crystal & space group & case & theory & remark & result \\
\hline
monolayer GaTe on TaSe2 & - & - & ML-r2SCAN+rVV10 & - & unrelaxed work of separation W$_{sep}$ 0.26 J/m2 \\
Tl2TiSi3O9 & P63/m & Pd on Tl's site & ML-PBE0 & further charges may be stable & transition level ε(-1/0) measured from the VBM 3.53 eV \\
ZrO$_{2}$–BeIn interface & - & - & ML-r²SCAN & a learned potential made the glass; this method failed a lab check & effective work function 3.72 eV \\
chalcopyrite MgGeP$_{2}$ & - & $\mathrm{C_{P}}$ & an ML model of the study of a defect (r2SCAN, against HSE06's band edges) & further charges may be stable & E$_{form}$ (mid-gap Fermi level, growth conditions favoring the defect) 2.42 eV \\
1L GeSe contacted by Au(100) & - & - & ML-r2SCAN+rVV10 with HSE06 band edges & this method failed a lab check & n-type SBH 1.00 eV \\
orthorhombic Zn$_{2}$H$_{9}$C$_{15}$N & Pmm2 & - & ML-r2SCAN+rVV10 & - & B$_{0}$ 47.0 GPa \\
In$_{0.5625}$Ga$_{0.4375}$P/In$_{0.25}$Ga$_{0.75}$P heterojunction, (001) orientation, at the in-plane lattice constant of GaAs$_{0.625}$P$_{0.375}$ & - & - & ML-HSE06+SOC & this method failed a lab check & CBO (In$_{0.25}$Ga$_{0.75}$P − In$_{0.5625}$Ga$_{0.4375}$P) 0.16 eV \\
Be10Si3O16 & P-4 & - & ML-r2SCAN+U & without LO-TO splitting & highest-frequency Γ mode without LO–TO splitting 1051 cm⁻¹ \\
rhombohedral KPrCdS$_{3}$ (potassium praseodymium cadmium sulfide) & R3m & $\mathrm{P_{S}}$ & ML-r2SCAN with HSE06 band edges & further charges may be stable; 4f levels left out & transition level ε(0/+1) measured from the VBM 0.94 eV \\
triclinic UCr$_{2}$O$_{9}$ (uranium chromium oxide) & P$\bar{1}$ & - & ML-DD-r2SCANH with spin-orbit coupling & - & predicted E$_{g}$ 4.66 eV \\
hexagonal BaAgTe (barium silver telluride) & P$\bar{6}$m2 & $\mathrm{V_{Ba}}$ migration, path: the easiest & ML-r2SCAN+rVV10 on a learned potential's paths & - & E$_{m}$ 1.63 eV \\
tetragonal intermetallic CaPtAgMg$_{2}$ & P4/nmm & - & ML-r²SCAN & - & unscreened plasma frequency 5.13 eV \\